Task: estimate the ML-r2SCAN result for the (10-1) surface of Rb2Li2HgZn3As4Se12 (C2).
Answer: ionisation energy 5.21 eV